Q: What does ML-r²SCAN give for HfO2 with a largely disordered Al3Ir overlayer, interfacial oxygen 4.5 nm⁻² (remark: a learned potential made the glass)?
A: The unrelaxed Wad is 3.51 J/m2.